Machine-learning estimates, not calculations

tetragonal Sn (100)/antifluorite Na2O (111) stack
functional: estimated r2SCAN+rVV10
remark: this method failed a lab check: work of separation
work of separation: 0.44 J/m²

B20 PdGa (100)/hexagonal AlN (10-10) stack
functional: estimated r2SCAN+rVV10
remark: this method failed a lab check: work of separation
work of separation: 2.13 J/m²

fcc Co (100)/tetragonal Bi2OS2 (001) stack
functional: estimated r2SCAN+rVV10
remark: this method failed a lab check: work of separation
work of separation: 2.2 J/m²

Im-3m Nb(100) on P-6m2 MoP(10-10)
functional: estimated r2SCAN+rVV10
work of separation: 4.89 J/m²

C15 NdPt2 (110)/cubic BaMoO3 (110) stack
functional: estimated r2SCAN+rVV10
work of separation: 2.17 J/m²

Pm-3m HoTl(111) on Fm-3m YSb(100)
functional: estimated r2SCAN+rVV10
work of separation: 1.3 J/m²

tetragonal AlInP2 (112) [zincblende (110)]/tetragonal AgInS2 (110) stack
functional: estimated r2SCAN+rVV10
work of separation: 1.57 J/m²

β′-TaRu (101)/hexagonal BaAgP (10-10) stack
functional: estimated r2SCAN+rVV10
remark: this method failed a lab check: work of separation
work of separation: 1.81 J/m²

bcc Ta (110)/monoclinic Nb2Se3 (10-1) stack
functional: estimated r2SCAN+rVV10
work of separation: 2.2 J/m²

P42/mnm IrO2(101) on P4/mmm NbRu(101)
functional: estimated r2SCAN+rVV10
work of separation: 4.7 J/m²

orthorhombic Pd7Se4 (010)/hexagonal Ru (10-10) stack
functional: estimated r2SCAN+rVV10
work of separation: 3.29 J/m²

cubic PrB6 (111)/γ′-Cu3Al (001) stack
functional: estimated r2SCAN+rVV10
work of separation: 2.03 J/m²

cubic LaMg2 (111)/α-GaGeTe (0001) stack
functional: estimated r2SCAN+rVV10
remark: this method failed a lab check: work of separation
work of separation: 0.97 J/m²

zinc-blende AlSb (110)/cubic MgSe2 (100) stack
functional: estimated r2SCAN+rVV10
work of separation: 0.48 J/m²

L21 Co2MnAl (111)/tetragonal BaNb4O6 (001) stack
functional: estimated r2SCAN+rVV10
work of separation: 2.4 J/m²

P63/mmc Cr2AlC(10-10) on Fm-3m VH2(110)
functional: estimated r2SCAN+rVV10
work of separation: 2.67 J/m²